Machine-learning estimates, not calculations

Formula	Functional	Remark	Work of separation [J/m²]
Fm-3m ErSb(100) on P4/mmm MnPt(001)	ML-estimated r²SCAN+rVV10	-	2.4
Pmc21 AlGaN2(010) [wurtzite (10-10)] on R-3m Sr2NI(10-11)	ML-estimated r²SCAN+rVV10	-	0.7
R-3m KLuS2(10-14) on Pm-3m BaSnO3(100)	ML-estimated r²SCAN+rVV10	-	2
P63/mmc Mg(10-10) on Cmcm SrSn(010)	ML-estimated r²SCAN+rVV10	-	1
SrHfO3(010) on BaSnO3(100)	ML-estimated r²SCAN+rVV10	-	3.1
MoC(11-20) on LiI(111)	ML-estimated r²SCAN+rVV10	this method failed a lab check: work of separation	0.9
Fm-3m PrH2(111) on Fm-3m Pt(100)	ML-estimated r²SCAN+rVV10	-	3.8
Sc3InN(110) on CuAl2(110)	ML-estimated r²SCAN+rVV10	-	2.6
MgB9N(0001) on ilmenite-type CaSnO3(0001)	ML-estimated r²SCAN+rVV10	-	0.9
Mo5Ge3(100) on Bi12GeO20(100)	ML-estimated r²SCAN+rVV10	this method failed a lab check: work of separation	1.7
Al-ended Ti3AlC2(0001) (312 MAX type)–Cu(001) interface	ML-estimated r²SCAN+rVV10	this method has passed no lab check, and failed one on pairs that react	3.4
LaMg3(100) on GaSe(0001) [P6_3/mmc]	ML-estimated r²SCAN+rVV10	this method failed a lab check: work of separation	0.6
P21/m TiS3(001) on C2/c CaAl4O7(110)	ML-estimated r²SCAN+rVV10	-	0.4
P63/mmc Be(0001) on Fd-3m Ge(111)	ML-estimated r²SCAN+rVV10	this method failed a lab check: work of separation	2.1
Pd2Si(11-21) on Ir(111)	ML-estimated r²SCAN+rVV10	-	4.2
NiSi2(110) on YGe(010)	ML-estimated r²SCAN+rVV10	-	2.1